Task: estimate the ML-r²SCAN+rVV10 with HSE06 band edges result for a trigonal CaCd2As2(0001)/rhombohedral RbLuS2(10-11) junction.
Answer: valence offset (film less substrate) 2.25 eV

Q: What does ML-r²SCAN+rVV10 with HSE06 band edges give for a tetragonal Sr2TiO4(001)/cubic Sc2O3(100) junction?
A: The valence offset (film less substrate) is 0.77 eV.